LiCdAlS3 (space group P-43m), at 300 K by ML-DFT (r2SCAN) => lattice thermal conductivity at a grain size of 100 nm 3.6 W/(m K)
La₂AlZn₅FeGe₅ (space group P-3m1) by ML-DFT (r2SCAN) => Debye temperature (Θ_D) 289 K